# Approximate values from a learned model for possibly hypothetical materials (not calculations)

crystal & method & remark & valence offset (film less substrate) [eV] \\
\hline
AgGaS$_{2}$(101) [I$\bar{4}$2d]/YOF(0001) [R$\bar{3}$m] interface & ML-r²SCAN+rVV10 with HSE06 band edges & - & 1.91 \\
P-3m1 CaO2H2(0001) on P-3m1 Pr2O3(0001) & ML-r²SCAN+rVV10 with HSE06 band edges & 4f levels left out & -0.87 \\
I4/mmm OsAl2(001) on Fm-3m LaN(100) & ML-r²SCAN+rVV10 with HSE06 band edges & - & 0.63 \\
C(111) [Fd$\bar{3}$m]/AgScO$_{2}$(01$\bar{1}$2) [R$\bar{3}$m] interface & ML-r²SCAN+rVV10 with HSE06 band edges & - & 0.63 \\
BN(110) [F$\bar{4}$3m]/Si$_{3}$Ge(112) [P$\bar{4}$m2] [diamond structure (110)] interface & ML-r²SCAN+rVV10 with HSE06 band edges & - & -2.64 \\
CdTe(110) [F$\bar{4}$3m]/PrAlO$_{3}$(10$\bar{1}$4) [R$\bar{3}$c] interface & ML-r²SCAN+rVV10 with HSE06 band edges & 4f levels left out & 2.58 \\
P-421m BaTe3(001) on P-1 HfZrO4(110) [baddeleyite (110)] & ML-r²SCAN+rVV10 with HSE06 band edges & - & 1.62 \\
P63/mmc LiNbO2(0001) on F-43m InP(110) & ML-r²SCAN+rVV10 with HSE06 band edges & - & 1.38 \\
Sb$_{2}$Te$_{3}$(0001) [R$\bar{3}$m]/Ca$_{3}$BiN(110) [Pm$\bar{3}$m] interface & ML-r²SCAN+rVV10 with HSE06 band edges & - & -0.78 \\
MgAl$_{2}$O$_{4}$(111) [Fd$\bar{3}$m]/IrF$_{3}$(0001) [R$\bar{3}$c] interface & ML-r²SCAN+rVV10 with HSE06 band edges & - & -1.17 \\
MgWO$_{4}$(010) [P2/c]/SnS$_{2}$(0001) [P$\bar{3}$m1] interface, coincidence cell 2 & ML-r²SCAN+rVV10 with HSE06 band edges & - & -0.52 \\
I41/amd SrCu2O2(100) on I-42m Cu2ZnGeSe4(101) & ML-r²SCAN+rVV10 with HSE06 band edges & - & -0.49 \\